Predictions of a model fitted to DFT for known or invented materials (not simulated directly).

ML-r2SCAN+D3 run on S44Te34As14Si8 glass (remark: a learned potential made the glass) finished: estimated band gap excluding tail states = 1.38 eV